# Neural-network predictions

Calculations on Sc3Ir4Cu (space group R-3m) with ML-r²SCAN, from the Fermi surface yield a mean free-carrier plasma frequency ωpl of 4.75 eV.

With ML-HSE06 + spin-orbit coupling, we obtain for the InAlAs (87.5% In)/In0.5Ga0.5As0.25Sb0.75 heterojunction, pseudomorphic on Al0.125Ga0.875Sb(001) (remark: this method failed a lab check) a hole barrier from In0.875Al0.125As into In0.5Ga0.5As0.25Sb0.75 of -0.57 eV.

With ML-r2SCAN, we obtain for OsB2 (space group Pmmn) (remark: without LO-TO splitting) an ω_max(Γ) of 852 cm⁻¹.

With ML-r2SCAN, we obtain for PrBeCH (space group P63mc) a B0 of 113 GPa.

With ML-r²SCAN+rVV10, we obtain for a neutral Va_Se center in Bi2CuIn3Se6Sr4 (space group I-42d) (Se-rich) an E_form of 3.34 eV.

With ML-r2SCAN, we obtain for the (001) face of C2HfN5Sc (space group P-1) a VBM depth below vacuum of 6.55 eV.

With ML-r²SCAN+rVV10, we obtain for monoclinic BiVO4(010) with a NaBr(100) overlayer (remark: this method failed a lab check) a work of separation W_sep of 0.56 J/m2.

Calculations on Cs12O3Te2 (space group P4/ncc) with ML-r2SCAN yield a B0 of 9.8 GPa.

Calculations on a Sn_As center in As2Sr2Zn (space group Ibam) with ML-r²SCAN with HSE06 band edges (remark: further charges may be stable) yield a charge-state transition level (0/-1) referenced to the VBM of 0.51 eV.

With ML-r²SCAN+rVV10, we obtain for glassy SiO2-SrO-P2O5-K2O (43.3 mol% SrO, 2.1 mol% P2O5 and 1 mol% K2O, balance SiO2) (remark: a learned potential made the glass) a formation energy of -3.15 eV atom⁻¹.

Calculations on Be2GeN4Sn (space group P222_1) with ML-r2SCAN yield a shear modulus of 121 GPa.

Calculations on the (110) surface of Ti(PO4)F (space group C2/c) (from the bulk band edges) with ML-r2SCAN yield a VBM depth below vacuum of 9.81 eV.

Calculations on the β-AlGaO3/β-(Al0.375Ga0.625)2O3 heterojunction, pseudomorphic on β-AlIn0.25Ga0.75O3(010) with an ML model of a dielectric-dependent hybrid + spin-orbit coupling (remark: this method failed a lab check) yield a hole barrier from β-AlGaO3 into β-Al0.75Ga1.25O3 of -0.03 eV.

Calculations on Au4H3ORh6Zr8 (space group P4/mmm) with ML-r2SCAN yield a shear modulus of 55 GPa.

Calculations on CoMo2O13PoTa2 (space group C2/c) with ML-r2SCAN yield a direction-averaged phonon thermal conductivity of the isotopically pure crystal at 300 K from the Boltzmann transport equation with r2SCAN of 2.33 W m-1 K-1.

With ML-r2SCAN, we obtain for the RuSb/diamond(110) interface an interface energy per unit area of 4.11 J/m2.

Calculations on glassy Bi48Se39Nb13 with ML-r2SCAN (remark: a learned potential made the glass) yield a static relative permittivity εr of 30.3.

Calculations on the AuCu/Si(110) interface with ML-r2SCAN yield an interface energy per unit area of 0.67 J/m2.

With ML-r²SCAN+rVV10 with HSE06 band edges, we obtain for a HfSi(210)/AlScP2(100) (P-4m2) [zincblende (110)] Schottky contact (remark: this method failed a lab check) an n-type SBH of 0.64 eV.

With ML-r²SCAN+rVV10, we obtain for the (100) face of Ag4BaSe3 (space group P4/mmm) (from the bulk band edges) a VBM depth below vacuum of 5.00 eV.

Calculations on Mg3RhSn (space group Cmcm) with ML-r2SCAN yield a shear modulus of 35.2 GPa.

With ML-r²SCAN+rVV10 with HSE06 band edges, we obtain for monolayer ZrSe3 on Al(110) (remark: this method failed a lab check) an n-type SBH of 0.27 eV.

Calculations on the (100) face of BiGdO3 (space group Cm) with ML-r2SCAN yield a γ_surf of 0.57 J/m2.

With ML-r²SCAN+rVV10, we obtain for HfMgNa2Se4 (space group P2_13) a hole mass of 1.12 m_e.